Surrogate-model predictions

AuSn(0001) on AlSb(111)B was studied in estimated r2SCAN+rVV10 (remark: this method failed a lab check: work of separation), where its separation work equals 1.8 J/m².
Li(110) deposited on C49-structured TiSi2(010) was studied in estimated r2SCAN+rVV10 (remark: this method has passed no lab check, and failed one on pairs that react), where its ideal work of separation (W_sep) equals 1.9 J/m².
Within estimated r2SCAN+rVV10, CuInSe2(110) on ThCl4(101) is found to have a separation work of 0.4 J/m².
Within estimated r2SCAN+rVV10, Mg(0001) deposited on YF3(111) (remark: this method failed a lab check: a work of adhesion's change between two substrates) is found to have an ideal work of separation (W_sep) of 0.5 J/m².
Dy2O2Te(103) on SiGe(110) was studied in estimated r2SCAN+rVV10, where its separation work equals 1.3 J/m².
Within estimated r2SCAN+rVV10, Nb(100) on Lu(10-11) is found to have a separation work of 3.6 J/m².
Nb(110) on Ta3AlC2(0001) was studied in estimated r2SCAN+rVV10, where its separation work equals 5.4 J/m².
Co2MnSi(110) on GeSe(001) was studied in estimated r2SCAN+rVV10 (remark: this method failed a lab check: work of separation), where its separation work equals 1.7 J/m².
Li(110) deposited on MoC(10−10) was studied in estimated r2SCAN+rVV10 (remark: this method has passed no lab check, and failed one on pairs that react), where its ideal work of separation (W_sep) equals 3 J/m².
Within estimated r2SCAN+rVV10, MgO(100) on KAuO2(011) is found to have a separation work of 0.8 J/m².
Pt(111) on NdBO3(101) was studied in estimated r2SCAN+rVV10 (remark: this method failed a lab check: work of separation), where its separation work equals 1 J/m².
Within estimated r2SCAN+rVV10, Fm-3m Ag(110) on P42/mnm SnO2(100) (remark: this method failed a lab check: work of separation) is found to have a separation work of 1 J/m².
Within estimated r2SCAN+rVV10, PtSe2(0001) on RuAl(110) is found to have a separation work of 1.6 J/m².
Within estimated r2SCAN+rVV10, Al(100) on ZrSe3(001) (remark: this method failed a lab check: work of separation) is found to have a separation work of 0.7 J/m².
RbF(100) on InGaSb2(001) [zincblende (100)] was studied in estimated r2SCAN+rVV10, where its separation work equals 0.4 J/m².
Within estimated r2SCAN+rVV10, LuMg(100) on ScNi2(100) is found to have a separation work of 3.3 J/m².
CuTe(001) on Ti8Se3(001) was studied in estimated r2SCAN+rVV10, where its separation work equals 1.6 J/m².
Within estimated r2SCAN+rVV10, Pmmn Ag3Sn(100) on R3m InSe(0001) (remark: this method failed a lab check: work of separation) is found to have a separation work of 0.4 J/m².
Fm-3m Co2MnSi(211) on P63/mmc AuSn(0001) was studied in estimated r2SCAN+rVV10, where its separation work equals 2.7 J/m².
Within estimated r2SCAN+rVV10, CaCO3(0001) on Sm2O2S(0001) is found to have a separation work of 0.9 J/m².
Within estimated r2SCAN+rVV10, AgYTe2(001) on RbCl(100) is found to have a separation work of 0.3 J/m².
Within estimated r2SCAN+rVV10, CaAg(001) on LaSe(100) is found to have a separation work of 0.9 J/m².
Within estimated r2SCAN+rVV10, Ca2Si(011) on Ca2Nb2O7(110) is found to have a separation work of 1.2 J/m².
Nb3B4(001) on MgF2(100) was studied in estimated r2SCAN+rVV10 (remark: this method failed a lab check: work of separation), where its separation work equals 0.6 J/m².